At the ML-r²SCAN and r²SCAN+rVV10 level, CdSnBr4 (Pnma) shows an ε_0 − ε_∞ of 13.5.